A fitted model's guesses for materials that may not exist.

ML-r2SCAN+rVV10 and r2SCAN predicts that Rb2CaUSe4 (Cmce) has a total infrared intensity of 1473 km/mol.
ML-r2SCAN+rVV10 and r2SCAN gives C$_{2}$H$_{3}$RbN$_{8}$O$_{2}$ (P$\bar{1}$, no. 2) a total infrared intensity of 11842 km/mol.